A fitted model's guesses for real and hypothetical materials:

Task: estimate the ML-r2SCAN+rVV10 with HSE06 band edges result for a film of InVO4(011) (Cmcm) on MgSe(100) (Fm-3m).
Answer: VBM of InVO4 relative to MgSe -2.79 eV

Q: What does ML-r2SCAN+rVV10 with HSE06 band edges give for a film of BaMg2Bi2(10-11) (P-3m1) on AlGaAs2(112) (P-4m2) [zincblende (110)]?
A: The VBM of BaMg2Bi2 relative to AlGaAs2 is 1.02 eV.